Learned estimates of DFT results for possibly hypothetical materials

AgAlSnS4 (I-4), N substitutional on S
functional: ML-r2SCAN+rVV10 with HSE06 band edges
remark: further charges may be stable
transition level above valence band (+1/0): 0.32 eV

KTbS2 (R-3m), Cl substitutional on S
functional: ML-HSE06
remark: further charges may be stable; 4f levels left out
transition level above valence band (+1/0): 3.15 eV

Mg8SSe7 (F-43m), native Se interstitial
functional: ML-r2SCAN with HSE06 band edges
remark: further charges may be stable
transition level above valence band (+1/0): 0.67 eV

Bi2Al4O9 (Pbam), Pb substitutional on Bi
functional: ML-HSE06
remark: further charges may be stable
transition level above valence band (+1/0): 0.70 eV

Rb5UO6 (C2/m), native Rb interstitial
functional: ML-HSE06
remark: further charges may be stable
transition level above valence band (+1/0): 2.72 eV

SrSiN2 (I-42d), C substitutional on Sr
functional: ML-r2SCAN with HSE06 band edges
remark: further charges may be stable
transition level above valence band (+1/0): 1.27 eV

Ba3Al2HfO8 (P-3m1), F substitutional on O
functional: ML-DD-RSH-CAM
remark: further charges may be stable
transition level above valence band (+1/0): 6.63 eV

Sr2AlNbO6 (P1), Eu substitutional on Al
functional: ML-r2SCAN with HSE06 band edges
remark: further charges may be stable
transition level above valence band (+1/0): 1.24 eV